ML-r2SCAN with HSE06 band edges gives Si(001) with a Nb3Ir overlayer (remark: this method failed a lab check) an electron injection barrier of 0.40 eV.
ML-r2SCAN+rVV10 gives Rb2BiScS4 in P2/m a hole effective mass of 0.78 m0.
ML-r2SCAN+rVV10 gives Rh(111) on B-ended Mo2B(001) (CuAl2 structure) (remark: this method failed a lab check) a reversible work per unit area to separate the interface into two free surfaces of 5.03 J/m2.
ML-r2SCAN+rVV10 predicts that the (102) surface of NaCaBi in Pnma has an ionization potential (IP) of 3.41 eV.
ML-r2SCAN, quasi-harmonic to first order predicts that U3NbC4 in P2/c has a mean linear thermal expansion coefficient at 300 K from r2SCAN of 6.3 ppm/K.
ML-HSE06 on a learned potential's paths predicts that V(Ge) migration in Ge3Be in P-4m2 (path: the easiest) has a barrier height for migration of 0.45 eV.
ML-r2SCAN+rVV10 with HSE06 band edges gives a film of cubic TiN(100) on cubic MnS(100) (remark: this method failed a lab check) an electron injection barrier of 1.09 eV.
ML-hybrid DFT (HSE06) gives N on Te's site in WTe2 in P63/mmc (remark: further charges may be stable) a (0/−) CTL above the VBM of 0.46 eV.